Machine-learning estimates, not calculations

## cubic diamond (C), (Naᵢ–Liᵢ) defect complex
surrogate HSE06 results
remark: shallow levels aren't counted
(+1/0) charge transition level above the VBM: 3.38 eV